Estimated by a model fitted to DFT

polar orthorhombic HfO₂, Reᵢ migration, q=+2 | ML-predicted DFT (r2SCAN) | migration barrier: 2.91 eV